Surrogate-model predictions for known or invented materials (not first-principles results):

1. Ba₂S₁₇ (011̄5) surface in R3̄m: ML-r²SCAN+rVV10 surface energy per unit area 0.2 J/m2
2. Na₄RaO₃ (100) surface in I4̄m2: ML-r²SCAN+rVV10 surface energy per unit area 0.6 J/m2
3. Cd₃TeSe₂ (102̄) surface in P2₁: ML-r²SCAN+rVV10 surface energy per unit area 0.4 J/m2
4. Y₁₆Zr₁₅SiO₅₆ (101̄4) surface in R3̄m: ML-r²SCAN surface energy per unit area 1.3 J/m2
5. CaLa₃Ag₂ (103) surface in P4/mmm: ML-GGA-PBEsol surface energy per unit area 0.8 J/m2
6. ordered Ba₀.₅Sr₃Ca₀.₅ReN₅ (100) surface in Cm: ML-r²SCAN+rVV10 surface energy per unit area 0.9 J/m2
7. ordered Mg₀.₆Hg₀.₄Te (100) surface in Imm2: ML-r²SCAN surface energy per unit area 0.3 J/m2
8. ordered Ge₀.₅Sn₀.₅ (310) surface in Cmc2₁: ML-r²SCAN+rVV10 surface energy per unit area 0.9 J/m2